Learned estimates of DFT results for materials that may not exist

We ran ML-DFT-r2SCAN on the (1-11) surface of Sr2VFe2SbO10 (space group P-1) and found that its surface energy γ is 0.80 J/m2.

When the (001) surface of NaMgGeTeSe2 (space group Pm) is calculated with ML-r2SCAN+rVV10, the surface energy γ is 0.30 J/m2.

We ran ML-DFT-PBEsol on CaSi4C4O (0001) (space group P3m1, No. 156) and found that its surface energy γ is 1.94 J/m2.

When Ca8Ag2Ga (010) (space group Cm, No. 8) is calculated with ML-DFT-r2SCAN, the surface energy γ is 0.60 J/m2.

When the (211) surface of RhTe2 (space group Pa-3) is calculated with ML-r2SCAN+rVV10, the surface energy γ is 0.77 J/m2.

We ran ML-DFT-r2SCAN on Cd2Cu3W5O20 (2-21) (space group P-1, No. 2) and found that its surface energy γ is 0.63 J/m2.

When PbHfO3 (10-11) (space group R-3c, No. 167) is calculated with ML-DFT-r2SCAN, the surface energy γ is 1.05 J/m2.

When CsSrTaReO6 (110) (space group F-43m, No. 216) is calculated with ML-DFT-r2SCAN, the surface energy γ is 1.27 J/m2.

When the (101) surface of RbNa2NpO5 (space group Immm) is calculated with ML-DFT-r2SCAN, the surface energy γ is 0.48 J/m2.

We ran ML-DFT-r2SCAN on LiCrSb4O8 (001) (space group P-4b2, No. 117) and found that its surface energy γ is 0.37 J/m2.

When Nb5Ir4Zn (001) (space group P4/mmm, No. 123) is calculated with ML-DFT-r2SCAN, the surface energy γ is 2.34 J/m2.

When LaNbN2 (0001) (space group P63/mmc, No. 194) is calculated with ML-DFT-r2SCAN, the surface energy γ is 1.58 J/m2.

When Rb8CaSc6GeS16 (11-1) (space group Cc, No. 9) is calculated with ML-DFT-r2SCAN, the surface energy γ is 0.39 J/m2.

We ran ML-r2SCAN+rVV10 on GeN2 (112) (space group I-42d, No. 122) and found that its surface energy γ is 1.73 J/m2.

When MgPdF4 (010) (space group P21/c, No. 14) is calculated with ML-DFT-r2SCAN, the surface energy γ is 0.74 J/m2.

We ran ML-DFT-r2SCAN on Sr6Co3Pd2PtO18 (100) (space group I4122, No. 98) and found that its surface energy γ is 1.10 J/m2.